Estimated by a model fitted to DFT

P6/mmm YCu5(0001) on I4/mmm MoSi2(101) / ML-estimated r2SCAN+rVV10 / separation work: 3.56 J/m^2
RbLuO2(0001) with a NbB2(10-11) overlayer / ML-estimated r2SCAN+rVV10 (remark: this method failed a lab check: work of separation) / separation work: 0.5 J/m^2
Bi2GeO5(100) with a ZnAl2Se4(100) overlayer / ML-estimated r2SCAN+rVV10 / separation work: 1 J/m^2
As2Te3(100) with a WC(10-10) overlayer / ML-estimated r2SCAN+rVV10 (remark: this method failed a lab check: work of separation) / separation work: 0.66 J/m^2
V3S(110) with a Zr9S2(001) overlayer / ML-estimated r2SCAN+rVV10 / separation work: 3.31 J/m^2
Ni2In3(10-10) with a ThGe(100) overlayer / ML-estimated r2SCAN+rVV10 / separation work: 2.31 J/m^2
Al(111) on a ZrO2(210) (polar orthorhombic hafnia structure) substrate / ML-estimated r2SCAN+rVV10 (remark: this method failed a lab check: a work of adhesion's change between two substrates) / ideal work of separation (W_sep): 1.29 J/m^2
BeSiN2(010) with a SnO2(100) overlayer / ML-estimated r2SCAN+rVV10 / separation work: 2.81 J/m^2
ScAlCO(10-11) with an AgGaS2(101) overlayer / ML-estimated r2SCAN+rVV10 / separation work: 1.62 J/m^2
Fm-3m TiN(100) on P21/m Ir4Si5(001) / ML-estimated r2SCAN+rVV10 / separation work: 2.23 J/m^2
Cr(110) on a Ga-ended Ti2GaC(0001) (211 MAX type) substrate / ML-estimated r2SCAN+rVV10 (remark: this method has passed no lab check, and failed one on pairs that react) / ideal work of separation (W_sep): 3.83 J/m^2
t-HfO2(001) with a Li2Se(110) overlayer / ML-estimated r2SCAN+rVV10 / separation work: 0.78 J/m^2